Estimated by a model fitted to DFT

## Co(0001) on Si2N2O(010) (sinoite structure)
ML-estimated r2SCAN+rVV10 results
remark: this method failed its lab check
interface separation energy: 2.5 J m⁻²

## GaF3(0001) [R-3c] on top of SnS2(0001) [P-3m1]
ML-estimated r2SCAN+rVV10 results
work of separation per unit area: 0.1 J m⁻²

## Te(10-10) [P3_121] on top of InAs(100) [F-43m]
ML-estimated r2SCAN+rVV10 results
work of separation per unit area: 0.7 J m⁻²

## PrOI(001) [P4/nmm] on top of Bi2In4S9(100) [P2_1/m]
ML-estimated r2SCAN+rVV10 results
work of separation per unit area: 0.2 J m⁻²

## Ag(111) [Fm-3m] on top of SrF2(110) [Fm-3m]
ML-estimated r2SCAN+rVV10 results
remark: this method failed a lab check: work of separation
work of separation per unit area: 0.4 J m⁻²

## V(111) [Im-3m] on top of NiAl(111) [Pm-3m]
ML-estimated r2SCAN+rVV10 results
work of separation per unit area: 6.2 J m⁻²

## BaAg2(011) [Imma] on top of V2AlC(0001) [P6_3/mmc]
ML-estimated r2SCAN+rVV10 results
work of separation per unit area: 2.1 J m⁻²

## Fe3Al2Si4(001) [Cmcm] on top of ZrTe5(010) [Cmcm]
ML-estimated r2SCAN+rVV10 results
work of separation per unit area: 1.2 J m⁻²

## CuPd(110) on ReB2(11−20) (rhenium diboride structure)
ML-estimated r2SCAN+rVV10 results
remark: this method has passed no lab check, and failed one on pairs that react
interface separation energy: 4.3 J m⁻²

## Ir3Si(001) [I4/mcm] on top of PrN(100) [Fm-3m]
ML-estimated r2SCAN+rVV10 results
remark: this method failed a lab check: work of separation
work of separation per unit area: 3 J m⁻²

## NiSb(10-10) [P6_3/mmc] on top of La3TaO7(100) [Cmcm]
ML-estimated r2SCAN+rVV10 results
remark: this method failed a lab check: work of separation
work of separation per unit area: 0.6 J m⁻²

## SrAs(10-10) [P-62m] on top of CsBr(110) [Pm-3m]
ML-estimated r2SCAN+rVV10 results
work of separation per unit area: 0.5 J m⁻²

## Pnma Ir2Si(001) on Pnma GdGaO3(100)
ML-estimated r2SCAN+rVV10 results
remark: this method failed a lab check: work of separation
work of separation per unit area: 2.4 J m⁻²

## I4/mcm Zr2Si(001) on Pnma NiGe(001)
ML-estimated r2SCAN+rVV10 results
work of separation per unit area: 3.6 J m⁻²

## ThN(100) [Fm-3m] on top of VH2(111) [Fm-3m]
ML-estimated r2SCAN+rVV10 results
work of separation per unit area: 2 J m⁻²

## I4/mcm Zr2Si(101) on I4/mcm Hf2Si(101)
ML-estimated r2SCAN+rVV10 results
work of separation per unit area: 4.8 J m⁻²

## Ni3P(101) [I-4] on top of AuZn(110) [Pm-3m]
ML-estimated r2SCAN+rVV10 results
work of separation per unit area: 2.6 J m⁻²

## Ir(111) on WSi2(110) (molybdenum disilicide structure)
ML-estimated r2SCAN+rVV10 results
remark: this method has passed no lab check, and failed one on pairs that react
interface separation energy: 4.8 J m⁻²

## CaCrO4(101) [I4_1/amd] on top of Ba3P4(010) [Fdd2]
ML-estimated r2SCAN+rVV10 results
work of separation per unit area: 1 J m⁻²

## Na2Se(111) [Fm-3m] on top of CaCd2Sb2(01-11) [P-3m1]
ML-estimated r2SCAN+rVV10 results
work of separation per unit area: 0.2 J m⁻²

## PtSb(10-11) [P6_3/mmc] on top of PdTe(10-11) [P6_3/mmc]
ML-estimated r2SCAN+rVV10 results
work of separation per unit area: 1.8 J m⁻²

## DyH2(110) [Fm-3m] on top of NiSi(111) [Pnma]
ML-estimated r2SCAN+rVV10 results
work of separation per unit area: 2.6 J m⁻²

## CrB4(101) [Pnnm] on top of Sr2TiO4(001) [I4/mmm]
ML-estimated r2SCAN+rVV10 results
remark: this method failed a lab check: work of separation
work of separation per unit area: 1.1 J m⁻²

## CuZn(110) on BaO-terminated BaZrO3(001) (cubic perovskite structure)
ML-estimated r2SCAN+rVV10 results
remark: this method failed a lab check: a work of adhesion's change between two substrates
interface separation energy: 0.8 J m⁻²